Q: What does ML-r2SCAN give for Mg4Sc8CuAg3S16 in P-1?
A: The effective longitudinal optical phonon frequency is 39.0 meV.